Surrogate-model predictions

With ML-estimated r2SCAN+rVV10, we obtain for Cmcm YGe₃(010)/F4̄3m AlSb(100) (remark: this method failed a lab check: work of separation) a work of separation of 1.98 J/m².

With ML-estimated r2SCAN+rVV10, we obtain for the Pd(111)/CoSi₂(111) interface (remark: this method has passed no lab check, and failed one on pairs that react) a work of separation of 4.28 J/m².